Machine-learning estimates, not calculations

monoclinic HfO2 (space group P21/c), complex of the Cu interstitial and the Cd-on-Hf substitution at nearest-neighbour separation by ML-HSE06 => complex binding energy, Cd_Hf(-2) + Cu_i(-1) → Cd_Hf–Cu_i(-3) 0.17 eV
Si-I, single Ag atom replacing Si as a nearest neighbour of N occupying one Si site by ML-predicted HSE06 (remark: shallow levels aren't counted) => +1/0 level relative to the VBM 0.19 eV
wurtzite BeO, complex of substitutional Fe on the Be sublattice and a Zn_Be substitution by ML-HSE06 (remark: shallow levels aren't counted) => transition level above valence band (0/-1) 7.44 eV
α-quartz GeO2 (space group P3121), 1NN complex of In at a site normally held by Ge with the Ga_Ge substitutional defect by surrogate HSE06 => binding energy of the neutral pair 0.79 eV
monoclinic Ga2O3, As_O-La_Ga complex by surrogate HSE06 => binding energy (positive if they attract) (between neutral defects) 0.02 eV
cuprite Cu2O, F on O's site next to P on O's site by estimated HSE06 => equilibrium binding energy at mid-gap 0.46 eV
HfSiO4, As_O with a neighbouring V_O [-1], zircon-type by ML-predicted HSE06 => migration barrier 4.19 eV
α-Al2O3, Li on the Al site next to Li in place of one Al atom by surrogate HSE06 (remark: shallow levels aren't counted) => +1/0 thermodynamic level (from VBM) 0.6 eV
wurtzite GaN, complex of substitutional tin on the gallium sublattice and a F_i interstitial by surrogate HSE06 => binding energy in the neutral charge state 3.14 eV
monoclinic ZrO2, Re_Zr substitutional defect adjacent to Nb at a site normally held by Zr by surrogate HSE06 => fixed-charge binding energy for Nb_Zr(-1) + Re_Zr(-2) → Nb_Zr–Re_Zr(-3) -0.17 eV
periclase (MgO), complex of a B_Mg substitution and nickel in place of one magnesium atom by estimated HSE06 => reaction energy gain for B_Mg(+1) + Ni_Mg(+1) → B_Mg–Ni_Mg(+2) 0.33 eV
ZnTe (space group F-43m), Be_i in charge state +2, zinc-blende by ML-predicted r2SCAN => migration barrier 0.52 eV
BAs (space group F-43m), Ta interstitial in the +1 charge state, zinc-blende by ML-predicted r2SCAN => diffusion barrier 2.52 eV
zinc-blende InP (space group F-43m), first-neighbour pair formed by one Co atom in an interstitial position and an extra H atom between lattice sites by surrogate HSE06 => neutral-state association energy 1.03 eV
InGaZnO4 (space group P2/m), In_i defect paired with B substituting for Ga at nearest-neighbour distance, an ordered alloy by estimated HSE06 (remark: shallow levels aren't counted) => transition level above valence band (+3/+1) 2.39 eV
wurtzite AlN, Al interstitial beside Hf in place of one Al atom by surrogate HSE06 (remark: shallow levels aren't counted) => thermodynamic 0/-1 level above the valence band 5.21 eV